Calculated results with some random noise added

crystal, symmetry, case, theory, result
GaSb, F-43m, "Zr migration by the vacancy mechanism, zinc-blende, on Ga's site, paired with a vacancy of Ga, charge -2", approximate r²SCAN, energy barrier for migration in at least the [1 2 -1] direction 2.05 eV
Si, Fd-3m, "Ge migration by the interstitial mechanism, diamond-cubic, charge 0", approximate HSE, migration barrier for 3D percolation 0.61 eV
W, "Im-3m, no. 229", "diffusion of the Ti_W-Va_W complex, bcc", approximate r²SCAN, migration barrier for 3D percolation 1.32 eV
LiTaO3, R3c, "Sb migration by the interstitial mechanism, rhombohedral, charge +3", approximate HSE, energy barrier for migration within the (0 0 1) plane 3.95 eV